Task: estimate the ML-r2SCAN+U result for CaCoF$_{4}$ (space group I4$_{1}$md).
Answer: shear modulus 27 GPa